These calculated values have been blurred a little, so none is exact.

Turning to Sb in Pt at 900 K, the approximate DFT-r2SCAN free energy of grain boundary segregation amounts to about -0.3 eV.
The short answer is that the approximate DFT-r2SCAN free energy of grain boundary segregation for Zn solute in Ni at 700 K is -0.2 eV.
For Nb in Mo at 500 K, the free energy of grain boundary segregation expected from approximate DFT-r2SCAN is -0.03 eV.
In this work, the free energy of grain boundary segregation for Pb in Ag at 650 K at the approximate DFT-r2SCAN level is -0.26 eV.
The approximate DFT-r2SCAN result for the free energy of grain boundary segregation of Hf solute in W at 900 K is -0.32 eV.
